About these data: all values are estimated by a machine-learned model of the named method and are neither calculated nor measured. Some random noise has been added.

For Si substituting for O with the W_i defect as its nearest neighbour in GeO2 (P42/mnm), the ML-estimated HSE06 pair stabilization energy (energy saved by combining two neutral defects into a neutral complex) is 3.1 eV.
Entry for a complex of Bi occupying one Mg site and interstitial Cr at nearest-neighbour separation in rock-salt MgO: ML-estimated HSE06 complex binding energy (sum of the two neutral formation energies minus that of the neutral pair) = 2.5 eV.
Estimated defect binding energy (pair and separate parts all uncharged, positive means bound) for the nearest-neighbour configuration of Li occupying one Zn site and the Mg-on-Ga substitution in InGaZnO4 (ML-estimated HSE06): 0.4 eV.
We consider the Si_Ge substitutional defect and the Ge vacancy side by side in quartz-type GeO2, for which the ML-estimated HSE06 pairing energy (isolated neutral defects minus neutral pair, positive if bound) is about 2.2 eV.
At the ML-estimated HSE06 level, the neutral-state binding energy for S substituting for O next to a single Na interstitial in La2O3 is 0.2 eV.
If you need the binding energy for interstitial vanadium and the N_O substitutional defect in adjacent positions in the Al2O3 (R-3c) lattice (remark: all defects neutral), ML-estimated HSE06 gives about 6.1 eV.
The short answer is that the ML-estimated HSE06 pair binding energy for a vacant Ga site in the first coordination shell of the vanadium interstitial in zinc-blende GaP (remark: all defects neutral) is 5.22 eV.
